None of the values below was calculated or measured; each is a machine-learned estimate of what the named method would yield. Some random noise has been added.

Note that the ML-predicted HSE E_b (positive means attraction) for neutral pair from neutral constituents for the B_Ge-Au_i complex in diamond-cubic germanium (Fd-3m) is about 0.4 eV.
If you need the binding energy (positive if they attract) (between neutral defects) for a substitutional nitrogen impurity next to an aluminum interstitial defect (N<sub>Si</sub>–Al<sub>i</sub>) in Si-I, ML-predicted HSE gives 3.2 eV.
For one ruthenium atom in place of a host Mo atom directly beside an extra palladium atom on the monolayer in 1L-MoSe2, the complex binding energy (sum of the two neutral formation energies minus that of the neutral pair) expected from ML-predicted HSE is about 1.13 eV.
As for Rh(001) bonded to O-terminated PdCoO2(0001) (delafossite structure) with sulfur at a dose of 1.2e15 cm^-2 in between (remark: not checked against measurements), the relaxed separation work with ML-predicted r²SCAN comes out at about 0.4 J/m2.
ML-predicted HSE | La on Ge's site next to interstitial B in diamond-cubic Ge (Fd-3m) | binding energy of the complex (positive = bound) for neutral defects | about 2.6 eV
